Estimates, from a fitted model

ML-estimated electron work function [electronvolts]:
Re3Ge6.9Si0.1 4.77
Cs6FeSe3I20 4.98
Ba0.2Cd0.8S 4.70
Nb3Si0.1Sn0.9 4.12
PSeBr 5.09
Sb0.9As1.1 4.63
Lu0.06Yb0.94 2.63
Re0.18Ru0.82 5.11
PdNiO2 5.28
CeSi6 (Pm-3m, cubic) 4.21
Eu2GeSe5 4.69
SmRu6 3.96
La2GaN3 3.46
Rb2WI6 4.41
Si0.2P0.8 5.03
Tm0.9408Ho0.0192Te 3.41